ML estimates for possibly hypothetical materials.

ML-r²SCAN predicts that Pt7Ni4Fe (space group P-1, no. 2) has a plasma frequency of 4.60 eV.
ML-r²SCAN predicts that Rh3NbZr4(101) surface (space group P4/mmm, no. 123) has an E_surf of 1.96 J m⁻².